Estimates, from a fitted model

# ML-estimated Young's modulus [GPa]; ML-estimated energy of formation [eV per atom]
cubic Ga2Hf2O7 (Fd-3m): 283, -3.07
AlBCl: 67, -0.82
Sr4MnO4N: 119, -2.44
hexagonal NdSnMn4 (P6/mmm): 115, -0.25
SeS2: 18.9, 0.00
LaAl8Pt4: 161, -0.91
KErGe (P4/nmm): 46.9, -0.56
monoclinic Dy0.3335Er0.3335Sm0.667Lu0.667Si2O7 (C2/m): 170, -3.54
V0.92Ta0.08: 112, -0.06
Ce4MnSb: 55, -0.54
Ti2Zr3C2P3: 281, -1.30
NdTaCo10: 166, -0.10
Mn0.2Co0.8: 208, -0.07
MnHf4CaN4: 275, -1.52
Ti5SiSnC3: 282, -0.85
Ag8Ge2O17Pr6: 93, -2.10
Si0.1As0.9: 60, -0.05
Sr4HfZr3Se12: 72, -1.83
Ho3Hf2Be26: 239, -0.23
cubic Mn6HgInO2 (Pm-3m): 134, -0.69
NdAl0.91Si1.09: 142, -0.72
Cs2Ho2As2O9: 79, -2.63
cubic Ta0.2V0.8C (Fm-3m): 472, -0.59
BaVMo: 48.8, 0.16